Formula & Symmetry & Method & Result \\
\hline
monoclinic Ba$_{3}$ZnSi$_{2}$(110) slab & P2$_{1}$/c, No. 14 & ML-RPBE & RPBE adsorption energy of CO -0.81 eV \\
tetragonal LaZr$_{3}$(112) slab & P4/mmm, No. 123 & an ML model of the study of adsorption in HSE06+D4 (starting from r²SCAN's structures) & adsorption energy ΔE_H calculated with HSE06+D4 -1.21 eV \\